Surrogate-model predictions

surrogate r2SCAN+rVV10 gives a film of perovskite Ti₃AlC(111) on fcc Pd(100) a work of separation of 5.3 J/m².

surrogate r2SCAN+rVV10 gives a film of cubic SrCl₂(111) on hexagonal ZnS(0001)A a work of separation of 0.48 J/m².

surrogate r2SCAN+rVV10 predicts that a film of cubic MgPd(100) on cubic Ba₂MgWO₆(100) (remark: this method failed a lab check: work of separation) has a work of separation of 1.28 J/m².

surrogate r2SCAN+rVV10 predicts that a film of tetragonal BaO₂(001) on tetragonal Ba₄As₂O(001) has a work of separation of 0.66 J/m².

surrogate r2SCAN+rVV10 gives a film of tetragonal InGaAs₂(100) [zincblende (110)] on tetragonal Rb₂CaH₄(001) a work of separation of 0.28 J/m².

surrogate r2SCAN+rVV10 gives a film of orthorhombic AlGaN₂(010) [wurtzite (10-10)] on trigonal Cs₂PtC₂(11-20) a work of separation of 0.82 J/m².

surrogate r2SCAN+rVV10 gives a film of tetragonal Nb₃Si(100) on orthorhombic TiSi(210) a work of separation of 3.59 J/m².

surrogate r2SCAN+rVV10 predicts that a film of hexagonal SrPd₅(11-21) on monoclinic ZnV₂O₆(001) (remark: this method failed a lab check: work of separation) has a work of separation of 1.23 J/m².

surrogate r2SCAN+rVV10 predicts that a film of fcc Co(111) on rhombohedral KNdTe₂(10-11) (remark: this method failed a lab check: work of separation) has a work of separation of 1.01 J/m².

surrogate r2SCAN+rVV10 predicts that a film of tetragonal ZnSnAs₂(100) on orthorhombic CaZrO₃(010) has a work of separation of 1.13 J/m².

surrogate r2SCAN+rVV10 gives Pm-3m Ti3AlN(111) on P4/mmm TiAlN2(001) [rock salt (100)] a work of separation of 2.97 J/m².

surrogate r2SCAN+rVV10 gives a film of tetragonal ZnSnP₂(100) on cubic PbTiO₃(110) a work of separation of 1.05 J/m².